Ni2TbSi2 [I4/mmm] / ML-r²SCAN / ω_p 5.1 eV
NbRuPdPt [Pmmm] / ML-r²SCAN / ω_p 4.6 eV
Ba2Ga4Si3Mo2Au5 [P2] / ML-r²SCAN / ω_p 2.7 eV
Nb3TiMg3N8 [R-3m] / ML-r²SCAN / ω_p 3.1 eV
BiNi2Te [Pbcm] / ML-r²SCAN / ω_p 4.5 eV
Ga4YSc [Immm] / ML-r²SCAN / ω_p 4.4 eV
AuAgYb2 [P4/mmm] / ML-r²SCAN / ω_p 4.6 eV
Zr4Nb9Te20Ru3 [P-1] / ML-r²SCAN / ω_p 1.2 eV